To the reader: each result here is what a machine-learned model estimates the named functional would give, not a calculation or measurement. Some random noise has been added.

The ML-predicted r2SCAN functional places the interfacial segregation energy for a substitutional Si atom at the buried interface of Ni3Ge-covered Ge(110) (remark: an idealized interface) at -0.71 eV.
Density functional theory with ML-predicted HSE06 puts the neutral complex binding energy for substitutional Na directly beside C at an interstitial site in germanium at 3.0 eV.
In this work, the defect-defect binding energy for a vacancy left by a missing O atom and a single Sb atom replacing Zr on neighbouring sites in Hf0.5Zr0.5O2 in hafnia's polar orthorhombic form, with Hf and Zr in alternate (001) planes (remark: all defects neutral) at the ML-predicted HSE06 level is 1.9 eV.
The binding energy (energy released when two neutral defects form a neutral pair) that ML-predicted HSE06 assigns to BAs in which an empty B lattice site has captured a single W interstitial is 3.6 eV.
For reference, the ML-predicted HSE06 pairwise binding energy for one Ru atom in an interstitial position in the first coordination shell of one Fe atom in an interstitial position in GaP (F-43m) (remark: all defects neutral) is 1.5 eV.
What does ML-predicted HSE06 give for the association energy (energy released on pairing, with all species neutral) of a complex of one Cu atom in place of a host Ge atom and substitutional Re on the Ge site at nearest-neighbour separation in germanium? 0.22 eV.
